Approximate values from a learned model for known or invented materials.

ML-r²SCAN predicts that Sc10Ti13C27 (scandium titanium carbide) in P-3 has a net magnetization of 0.000 μ_B/atom.
ML-r2SCAN shifted to the HSE06 gap gives Nb2O5 in Cmcm a static index of refraction (electronic only) of 2.08.
ML-r2SCAN+rVV10 with HSE06 band edges predicts that substitutional vanadium on the lithium site in LiZnInAsP in Pmm2 (remark: further charges may be stable) has a (0/−) charge transition level below the CBM of 0.01 eV.
ML-r²SCAN predicts that PuAl3B2 (plutonium aluminum boride) in P6/mmm has an ε2 at 0.5 eV excluding the intraband (Drude) term of 42.5.
ML-r²SCAN predicts that TiTa2Si2 (titanium tantalum silicide) in P4/mbm has an ε2 at 1 eV excluding the intraband (Drude) term of 42.4.
ML-r²SCAN predicts that Y6SnS4 (yttrium tin sulfide) in Cmcm has an avg. Im ε_inter for λ from 800 to 2500 nm of 32.7.
ML-r²SCAN gives the Y-Ir-Ga compound Y3Ir4Ga4 in I-43m a reflectance (λ = 633 nm) of 45.9 %.
ML-r²SCAN predicts that the Ir-Mg-Zr compound Ir2MgZr4 in Cmmm has a net magnetization of 0.000 μ_B/atom.
ML-r2SCAN+U predicts that Dy2Co2TeSeO12 in P-31c has a zero-point energy of 77 meV atom⁻¹.
ML-r²SCAN gives BaSrSi2F12 in Aem2 (calculated at 300 K) a heat-capacity-weighted anharmonic phonon linewidth as a percentage of frequency of 4.19.
ML-r2SCAN+rVV10 predicts that a-Si28.3Ba7.5O64.2 (remark: a learned potential made the glass) has a mean bond length of 2.018 Å.
ML-r²SCAN gives the Sc-Rh-Ga compound Sc2Rh5Ga4 in R3m an unscreened plasma energy of the conduction electrons of 3.63 eV.